ML estimates for known or invented materials (not simulated directly):

ML-r²SCAN predicts that VNi2Ga on GaP(001) has an interface energy of 0.55 J/m².